# Predictions of a model fitted to DFT for possibly hypothetical materials

crystal, symmetry, system, functional, remark, result
NiFeSnO4, Imma, (301) surface, ML-r2SCAN+U, -, γ_surf 1.17 J/m2
Th9In12Si31RuPt12, P21/c, -, ML-DFT-HSE06, -, predicted bandgap energy 0.00 eV
Y4CuO7, Cc, -, ML-DFT-r2SCAN, -, total (electronic + ionic) dielectric constant 19.0
cubic FeCo(110) contact on orthorhombic GeF2(011), -, -, ML-r2SCAN+rVV10 with HSE06 band edges, this method failed a lab check, E_c − E_F at the interface 2.71 eV
Li2YFeB6H12, Ibca, -, ML-DD-r2SCANH, -, predicted bandgap energy 2.95 eV
Rb2Bi2US6, C2/m, (001) surface, ML-r2SCAN+rVV10, -, γ_surf 0.38 J/m2
SnBi6PtSeS9, P-1, temperature: 300, ML-r2SCAN+rVV10, -, "κ_L (avg., isotopically pure, 300 K, r2SCAN-BTE) 0.92 W/m·K"
Na6LuZn3P12, C2/c, -, ML-DFT-r2SCAN, -, predicted bandgap energy 0.51 eV
"melt-quenched amorphous Si54C30N16 (at.%, ρ = 2.847 g/cm³)", -, -, ML-DFT-r2SCAN, a learned potential made the glass, static dielectric constant 13.0
LaAl0.5Sc0.5O3/KTaO3 on KTaO3(001), -, -, an ML model of a dielectric-dependent hybrid + SOC, this method failed a lab check, band offset VBM(LaAl0.5Sc0.5O3) − VBM(KTaO3) 0.05 eV
LaCuO2, P21/c, "hydrogen interstitial (H_i), Δμ at the growth limit of lowest defect ΔH_f", ML-r2SCAN with HSE06 band edges, further charges may be stable, defect formation energy E^f for a mid-gap Fermi level 1.39 eV
Ca6Al7CuAg14Rh2, R-3m, -, ML-DFT-r2SCAN, -, enthalpy of formation -0.30 eV atom⁻¹